Machine-learning estimates for known or invented materials:

Q: What does ML-r2SCAN give for amorphous P0.7B0.19Mg0.11OxNy (N/(N+O) = 0.05) (remark: a learned potential made the glass)?
A: The zero-frequency dielectric constant is 4.80.